MgHgZn2S4 (I-4, no. 82) by ML-PBEsol+U (remark: without LO-TO splitting) => highest-frequency Γ mode without LO–TO splitting 352 cm-1
BiCuGe2O6 (C2/c, no. 15) by ML-r2SCANh (remark: without LO-TO splitting) => highest-frequency Γ mode without LO–TO splitting 867 cm-1